Estimates for ideal, clean interfaces

Formula; Functional; Remark; Work of separation W_sep [J m⁻²]
P6/mmm LaGa2(0001) on R3c BaB2O4(11-20); ML-estimated r2SCAN+rVV10; this method failed a lab check: work of separation; 1.2
tetragonal CuMnAs(001)/monoclinic PbTi₃O₇(001) stack; ML-estimated r2SCAN+rVV10; this method failed a lab check: work of separation; 1.23
cubic YZn(110)/cubic NiAl(110) stack; ML-estimated r2SCAN+rVV10; -; 2.77
cubic Pd₃Sn(100)/trigonal La₂O₃(0001) stack; ML-estimated r2SCAN+rVV10; this method failed a lab check: work of separation; 1.14
La(001) on a diamond-structured C(001) substrate; ML-estimated r2SCAN+rVV10; this method failed its lab check; 3
orthorhombic Ba₂PdF₆(100)/tetragonal CdZnTe₂(001) [zincblende (100)] stack; ML-estimated r2SCAN+rVV10; -; 0.92
orthorhombic ZrPtGe(100)/hexagonal MgB₂(0001) stack; ML-estimated r2SCAN+rVV10; -; 4.74
W(110) on NaCl(001) (rock salt structure); ML-estimated r2SCAN+rVV10; this method failed a lab check: a work of adhesion's change between two substrates; 0.4
cubic Fe₄N(110)/orthorhombic PtO₂(100) stack; ML-estimated r2SCAN+rVV10; this method failed a lab check: work of separation; 4.1
Pt(111) on an YF₃(111) substrate; ML-estimated r2SCAN+rVV10; this method failed a lab check: a work of adhesion's change between two substrates; 0.59
orthorhombic K₂S₃(010)/tetragonal SrMoO₄(112) stack; ML-estimated r2SCAN+rVV10; -; 0.93
tetragonal Pt₂Si(101)/monoclinic Ta₂Te₃(201̄) stack; ML-estimated r2SCAN+rVV10; -; 0.94
orthorhombic Ag₂GeO₃(010)/orthorhombic Na₂PtO₂(011) stack; ML-estimated r2SCAN+rVV10; -; 1.02
tetragonal Mo₂N(001)/cubic Ta(110) stack; ML-estimated r2SCAN+rVV10; -; 4.6
cubic Rh(100)/cubic CuS₂(100) stack; ML-estimated r2SCAN+rVV10; -; 2.85
Pnma NiSi(011) on P4/mbm Nb3Si2(110); ML-estimated r2SCAN+rVV10; -; 3.92
cubic NbO(100)/hexagonal V₂AlC(0001) stack; ML-estimated r2SCAN+rVV10; -; 4.36
Fddd TiSi2(010) on R-3m Sb2Te2Se(0001); ML-estimated r2SCAN+rVV10; this method failed a lab check: work of separation; 0.69
Sb(0001) on an Al-ended Nb₂AlC(0001) substrate; ML-estimated r2SCAN+rVV10; this method has passed no lab check, and failed one on pairs that react; 1.12
P6322 Ni3N(10-11) on P-62m SrAs(10-10); ML-estimated r2SCAN+rVV10; this method failed a lab check: work of separation; 2.45
hexagonal Hf(0001)/cubic BaTe(100) stack; ML-estimated r2SCAN+rVV10; this method failed a lab check: work of separation; 1.1
Fm-3m Fe3Si(100) on Pm-3m LaAlO3(110); ML-estimated r2SCAN+rVV10; this method failed a lab check: work of separation; 1.86
cubic TiRu(100)/orthorhombic Zr₃AlN(021) stack; ML-estimated r2SCAN+rVV10; -; 5.35
tetragonal LaCuOS(001)/rhombohedral CuAlO₂(011̄2) stack; ML-estimated r2SCAN+rVV10; -; 0.85